Estimated by a model fitted to DFT

Task: estimate the surrogate r²SCAN+rVV10 result for the CeO₂(110)/MgO(100) interface.
Answer: work of separation per unit area 0.76 J/m²